Estimated by a model fitted to DFT

4H-SiC, B_C–In_Si by estimated HSE06 → E_bind (positive = bound) for (B_C-In_Si)^× from B_C^× + In_Si^× 1.39 eV